At the ML-r²SCAN level, V4MgRh2Ga in P63/mmc, No. 194 shows a resistivity times mean free path of 18.6 ×10⁻¹⁶ Ω m². At the ML-r²SCAN+rVV10 level, Li2PaPuTe4 in P-3m1, No. 164 shows a resistivity times mean free path of 125 ×10⁻¹⁶ Ω m². At the ML-r²SCAN level, Sc3FeAl2 in P4/mmm, No. 123 shows a resistivity times mean free path of 16.1 ×10⁻¹⁶ Ω m². At the ML-r²SCAN level, Sr3In2Sn4 in C2/m shows a resistivity times mean free path of 111 ×10⁻¹⁶ Ω m². According to ML-r²SCAN, Al4Zr5Sn4 in R3m, No. 160 has a resistivity times mean free path of 38.3 ×10⁻¹⁶ Ω m². According to ML-r²SCAN, Sc4AuTeO2 in P2/m has a resistivity times mean free path of 22.2 ×10⁻¹⁶ Ω m². At the ML-r²SCAN level, Al2Ga5CoRh4 in P4/mbm, No. 127 shows a resistivity times mean free path of 17.6 ×10⁻¹⁶ Ω m². At the ML-r²SCAN level, Pt25Ge9 in P-3, No. 147 shows a resistivity times mean free path of 31.1 ×10⁻¹⁶ Ω m². At the ML-r²SCAN level, Rh4Co2SnSi in P63mc, No. 186 shows a resistivity times mean free path of 15.7 ×10⁻¹⁶ Ω m². At the ML-r²SCAN+rVV10 level, BaCaCuSb2 in Cmc21, No. 36 shows a resistivity times mean free path of 32.4 ×10⁻¹⁶ Ω m². At the ML-r²SCAN level, LaCoZn2 in Cmcm shows a resistivity times mean free path of 21.1 ×10⁻¹⁶ Ω m². According to ML-r²SCAN, SrPdCd4 in Pmma, No. 51 has a resistivity times mean free path of 16.5 ×10⁻¹⁶ Ω m². According to ML-r²SCAN, Pt3Se4 in Fd-3m, No. 227 has a resistivity times mean free path of 39.2 ×10⁻¹⁶ Ω m². At the ML-r²SCAN level, Sc3Ga2Cu2Au2 in Pm shows a resistivity times mean free path of 20.4 ×10⁻¹⁶ Ω m². According to ML-r²SCAN, YPd2 in Fd-3m has a resistivity times mean free path of 19.9 ×10⁻¹⁶ Ω m². At the ML-r²SCAN level, Hf2FePt in P4/mmm shows a resistivity times mean free path of 11.5 ×10⁻¹⁶ Ω m². At the ML-r²SCAN level, La4TiCu4P6Pd2Pt8 in P-42m shows a resistivity times mean free path of 26.5 ×10⁻¹⁶ Ω m². According to ML-r²SCAN, Mg2Zn2Sn in C2/c, No. 15 has a resistivity times mean free path of 15.3 ×10⁻¹⁶ Ω m². At the ML-r²SCAN level, MgLaPd2As2 in P-3m1, No. 164 shows a resistivity times mean free path of 20.9 ×10⁻¹⁶ Ω m². At the ML-r²SCAN level, Ti5Si4Se in I4/mmm shows a resistivity times mean free path of 21.3 ×10⁻¹⁶ Ω m². According to ML-r²SCAN, Al16Fe7CoPd16 in Pm, No. 6 has a resistivity times mean free path of 19.0 ×10⁻¹⁶ Ω m². According to ML-r²SCAN, BaAg2Sn in P4/mmm, No. 123 has a resistivity times mean free path of 22.4 ×10⁻¹⁶ Ω m². At the ML-r²SCAN level, FePd5Se in P4/mmm, No. 123 shows a resistivity times mean free path of 25.0 ×10⁻¹⁶ Ω m². At the ML-r²SCAN+rVV10 level, Ti3Sb33Pt14Au22 in C2/c, No. 15 shows a resistivity times mean free path of 28.6 ×10⁻¹⁶ Ω m².